Machine-learning estimates (not simulated directly).

At the ML-r2SCAN+rVV10 level, amorphous H50Al50 oxynitride with 33% N (remark: a learned potential made the glass) shows a formation energy E_f of -2.01 eV/atom.
At the ML-DFT-r2SCAN level, amorphous Co87P13 (remark: a learned potential made the glass) shows a formation energy E_f of -0.02 eV/atom.
According to ML-DFT-r2SCAN, amorphous Co92B8 (remark: a learned potential made the glass) has a formation energy E_f of 0.10 eV/atom.
At the ML-r2SCAN+rVV10 level, amorphous Ge55Te27Se18 (remark: a learned potential made the glass) shows a formation energy E_f of 0.03 eV/atom.
According to ML-r2SCAN+rVV10, amorphous HfO2-B2O3-TiO2 (17 mol% TiO2 and 13.6 mol% B2O3, balance HfO2) (remark: a learned potential made the glass) has a formation energy E_f of -3.40 eV/atom.
At the ML-r2SCAN+rVV10 level, amorphous Si0.62C0.28N0.1 (2.439 g/cm3) (remark: a learned potential made the glass) shows a formation energy E_f of 0.09 eV/atom.
At the ML-r2SCAN+rVV10 level, amorphous In51Zn39Mg10 oxide (remark: a learned potential made the glass) shows a formation energy E_f of -1.78 eV/atom.
According to ML-r2SCAN+rVV10, amorphous Ti44Ta27Ni16Y13 oxide (remark: a learned potential made the glass) has a formation energy E_f of -3.14 eV/atom.
At the ML-r2SCAN+rVV10 level, amorphous In2O3-SnO2-ZnO-SiO2 (29.9 mol% In2O3, 14.3 mol% ZnO and 9.1 mol% SiO2, balance SnO2) (remark: a learned potential made the glass) shows a formation energy E_f of -1.85 eV/atom.
According to ML-r2SCAN+rVV10, amorphous S44Si35Ag21 (remark: a learned potential made the glass) has a formation energy E_f of -0.26 eV/atom.
At the ML-r2SCAN+rVV10 level, amorphous SiO2-ZnO-B2O3 (30.9 mol% ZnO and 14.3 mol% B2O3, balance SiO2) (remark: a learned potential made the glass) shows a formation energy E_f of -2.55 eV/atom.
According to ML-r2SCAN+rVV10, amorphous Te25Si8Se67 (remark: a learned potential made the glass) has a formation energy E_f of -0.03 eV/atom.
According to ML-r2SCAN+rVV10, amorphous Te56Ga33As11 (remark: a learned potential made the glass) has a formation energy E_f of -0.20 eV/atom.
At the ML-r2SCAN+rVV10 level, amorphous Bi62Ta38 oxide (remark: a learned potential made the glass) shows a formation energy E_f of -2.14 eV/atom.
According to ML-r2SCAN+rVV10, amorphous Ge41Te34Se25 (remark: a learned potential made the glass) has a formation energy E_f of -0.03 eV/atom.
At the ML-r2SCAN+rVV10 level, amorphous SiO2-TiO2-GeO2 (27 mol% TiO2 and 19 mol% GeO2, balance SiO2) (remark: a learned potential made the glass) shows a formation energy E_f of -2.80 eV/atom.